{"formula": "InZn₂CuS₄", "sg": "I-42m, No. 121", "case": "Li_Zn center", "xc": "ML-HSE06", "remark": "further charges may be stable", "transition level ε(+/0) measured from the VBM [eV]": 0.01}
{"formula": "In₃Ge₁₀Sb₉", "sg": "Cm, No. 8", "xc": "ML-r2SCAN+rVV10", "bulk modulus [GPa]": 47.9}
{"formula": "Bi₃SmO₆", "sg": "R-3, No. 148", "case": "(11-20) surface plane", "xc": "ML-r2SCAN", "Ead of H using r²SCAN [eV]": 0.14}
{"formula": "film of Cu₃Se₂ on InGaAs₂(110)", "xc": "ML-r2SCAN with HSE06 band edges", "remark": "this method failed a lab check", "ΦBn [eV]": 0.08}
{"formula": "Sn₃Pd₇Co₂", "sg": "I4/mmm, No. 139", "case": "(100) surface plane", "xc": "ML-r2SCAN", "work function [eV]": 4.59}
{"formula": "GaVO2(SeO3)2", "sg": "P21/c", "case": "interstitial V", "xc": "ML-r2SCAN with HSE06 band edges", "remark": "further charges may be stable", "transition level ε(0/−) measured from the VBM [eV]": 3.24}
{"formula": "Rh₆SrSi₄", "sg": "P-6m2, No. 187", "xc": "ML-r2SCAN", "intraband plasma frequency [eV]": 3.29}
{"formula": "CsNpSe2F", "sg": "P21/m", "xc": "ML-r2SCAN+rVV10", "predicted bandgap [eV]": 1.11}
{"formula": "junction between La₀.₅Y₀.₅Al₀.₅Sc₀.₅O₃ and Ba₀.₅Ca₀.₅Sn₀.₂₅Ge₀.₇₅O₃ (substrate: AgTa₀.₂₅Nb₀.₇₅O₃(001))", "xc": "an ML model of a dielectric-dependent hybrid + SOC", "remark": "this method failed a lab check", "Ev(La₀.₅Y₀.₅Al₀.₅Sc₀.₅O₃) - Ev(Ba₀.₅Ca₀.₅Sn₀.₂₅Ge₀.₇₅O₃) [eV]": 0.26}
{"formula": "film of Ag₃In on Ge(100)", "xc": "ML-r2SCAN", "areal energy density of the interface [J/m^2]": 0.71}
{"formula": "Ba₅P₈", "sg": "C2/m, No. 12", "case": "vacancy-mediated P self-diffusion, path: the easiest", "xc": "ML-r2SCAN on a learned potential's paths", "activation energy for migration [eV]": 1.25}
{"formula": "Bi₂SnTiNaRbO₈", "sg": "P4/nmm, No. 129", "xc": "ML-r2SCAN", "remark": "without LO-TO splitting", "highest optical phonon frequency at Γ [1/cm]": 769}